At the ML-r2SCAN level, the (102) surface of Ti11Si5 (Amm2, no. 38) shows an adsorption energy of H by r2SCAN of -1.47 eV.
At the ML-OFR2 level, Pd9Cu2Ge2Te4 (C2/m) shows an estimated band gap of 0.00 eV.
According to ML-HSE06, O(i) in Mg3B7O13Cl (F-43c, no. 219) (remark: further charges may be stable) has a transition level above valence band (0/-1) of 3.91 eV.
At the ML-r²SCAN+rVV10 with HSE06 band edges level, the cubic Cu3NbS4(100)/cubic ZnS(110) heterojunction shows a valence offset (film less substrate) of 0.83 eV.
According to ML-HSE06, the (001) surface of BiFeO5As (P-1, no. 2) (from the bulk band edges) has an ionization energy of 5.39 eV.
According to ML-r²SCAN+rVV10 with HSE06 band edges, Au(111) on KMgF3(110) (cubic perovskite structure) has an electron barrier of 4.29 eV.
According to ML-r²SCAN+rVV10, ML WS2 in contact with ZrSiS has a unrelaxed work of separation of 0.30 J/m².
According to ML-r²SCAN+rVV10, amorphous Ta54Zr28Ti13Ge5 oxide (remark: a learned potential made the glass) has a formation energy of -3.16 eV/atom.
According to ML-HSE06, Zr(Y) in ZrY2GeTe6 (C2/m, no. 12) (remark: further charges may be stable) has a transition level above valence band (+1/0) of 0.83 eV.
At the ML-r2SCAN level, a-Al0.84Ge0.16O1.11N0.31 (remark: a learned potential made the glass) shows a static dielectric constant of 9.4.
According to ML-r²SCAN, quasi-harmonic to first order, Zr6In8Si3Ag7 (P3m1) has a mean linear thermal expansion at 300 K by r2SCAN of 13.1 10⁻⁶/K.
At the ML-r2SCAN level, Ag2Ni3 (R-3m, no. 166) shows a plasma frequency of 6.03 eV.
At the ML-HSE06 + spin-orbit coupling level, the junction between In0.375Ga0.625As0.125P0.875 and In0.0625Al0.9375As (substrate: InP(001)) (remark: this method failed a lab check) shows an electron barrier from the first layer into the second of 0.23 eV.
According to ML-r²SCAN+rVV10, the (001) surface of BiSbTe3 (P2/m, no. 10) (from the bulk band edges) has an ionization energy of 4.95 eV.
At the ML-r²SCAN+rVV10 level, ordered BaTa3Se2.4S3.6 (C2/c, no. 15) shows a formation energy of -1.46 eV/atom.
According to an ML model of the study of a defect (r²SCAN+rVV10, against HSE06's band edges), Li(Be) in Sn2Be3As8 (Cm, no. 8) (remark: further charges may be stable) has a defect's formation energy in mid-gap, under the growth that favours it of 0.57 eV.
According to ML-r2SCAN, the (10-12) surface of Ir3Hf5 (P6_3/mcm, no. 193) has a work function of 3.91 eV.
At the ML-r2SCAN level, Al10Mn2Ca (Cmcm, no. 63) shows a shear modulus of 60 GPa.
At the ML-r²SCAN with HSE06 band edges level, V on La's site in LaVO4 (I41/amd) (in the growth that favours it most) (remark: further charges may be stable) shows a formation energy with Fermi level in mid gap of 2.21 eV.
At the ML-r2SCAN level, Ag4Zn4Ni (I4/mmm) shows a bulk modulus of 114 GPa.
At the ML-HSE06 level, the (010) surface of KCaAl2F9 (C2221) (from the bulk band edges) shows an ionization energy of 9.40 eV.
According to ML-r2SCAN, PdRa2O3 (Immm, no. 71) (remark: without LO-TO splitting) has a highest zone-center phonon frequency of 487 cm-1.
According to ML-r2SCAN, the (111) surface of PtSrBaGe3 (Fmmm, no. 69) has a work function of 3.19 eV.
According to ML-r²SCAN with HSE06 band edges, Mg vacancy in Mg3SeTe2 (Immm) (in the growth that favours it most) (remark: further charges may be stable) has a formation energy with Fermi level in mid gap of 0.21 eV.
According to ML-r2SCAN, CsMgBP2O8 (P-1) (remark: without LO-TO splitting) has a highest zone-center phonon frequency of 1291 cm-1.
According to ML-r²SCAN with HSE06 band edges, V(Au) in Au2RaSiS4 (I222, no. 23) (remark: further charges may be stable) has a transition level above valence band (0/-1) of 0.11 eV.
According to ML-r²SCAN with HSE06 band edges, Li(Sr) in SnSr2 (Pnma, no. 62) (remark: further charges may be stable) has a transition level above valence band (0/-1) of 0.00 eV.
According to ML-r²SCAN+rVV10, the (001) surface of Ga3Al2K3Sb6 (Ibam, no. 72) has an ionization energy of 2.30 eV.
At the ML-HSE06 level, the (110) surface of ordered ScGa0.5Al0.5Te3 (Pmn2_1, no. 31) (from the bulk band edges) shows an ionization energy of 5.67 eV.
According to ML-r2SCAN, LaAg3Sc2O6 (C2/m) has a bulk modulus of 118 GPa.
According to ML-r²SCAN with HSE06 band edges, Te(i) in defect chalcopyrite Al2ZnTe4 (remark: further charges may be stable) has a transition level above valence band (+1/0) of 0.63 eV.
At the ML-r2SCAN level, NbTiTaB2 (C2/m, no. 12) shows a plasma frequency of 3.90 eV.